# Estimates from a network trained on simulations for materials that may not exist (not simulated directly)

When the YGe3 (010)/Sc2Te3 (001) interface is calculated with ML-r2SCAN+rVV10 with HSE06 band edges (remark: this method failed a lab check), the electron injection barrier is 0.11 eV.
When Cu3Au (111) on a lithium metasilicate-structured Li2SiO3 (100) substrate is calculated with ML-r2SCAN+rVV10 with HSE06 band edges, the electron injection barrier is 3.72 eV.
When TiMn3NbNiPd12 in C222 is calculated with ML-DFT-r2SCAN, the intraband plasma frequency is 3.00 eV.
We ran ML-r2SCAN+rVV10 on glassy (ZrO2)0.726(Al2O3)0.19(BaO)0.083 (remark: a learned potential made the glass) and found that its Young's modulus (Y) is 128 GPa.
When Li (110) on a GeO2 (100) (rutile type) substrate is calculated with ML-r2SCAN+rVV10 (remark: this method failed a lab check), the ideal work of separation (W_sep) is 2.75 J/m^2.
We ran ML-DFT-r2SCAN on VAgAu6 in P4/mmm and found that its ΔEf is -0.04 eV atom⁻¹.
We ran ML-DFT-r2SCAN on MoNi on amorphous HfO2 (remark: a learned potential made the glass; this method failed a lab check) and found that its effective work function of the metal on the dielectric is 4.14 eV.
We ran ML-r2SCAN with HSE06 band edges on a film of ZrRu on InP (001) (remark: this method failed a lab check) and found that its electron injection barrier is 0.26 eV.
We ran ML-r2SCAN with hybrid band edges on a film of amorphous HfO2 on Ge7Sn (remark: a learned potential made the glass; this method failed a lab check) and found that its Ec(HfO2) - Ec(Ge7Sn) is 3.08 eV.
When the dilute limit of Y doping in Bi in R-3m is calculated with ML-r2SCAN+rVV10, the dissolution energy from the elemental solute is -0.85 eV.
When glassy (SiO2)0.741(Al2O3)0.176(ZrO2)0.082 is calculated with ML-r2SCAN+rVV10 (remark: a learned potential made the glass), the energy of formation ΔEf is -3.05 eV atom⁻¹.
When P in Cu at 550 K is calculated with ML-DFT-r2SCAN, the Gibbs free energy of grain boundary segregation is -0.87 eV.